Compound	Space group	System	Theory	Surface energy [J/m2]
monoclinic GdHCl2	No. 11	(100) surface	ML-r²SCAN+rVV10	0.16
cubic Y7RuNi8In8	No. 216	(331) surface	ML-DFT (r2SCAN)	1.32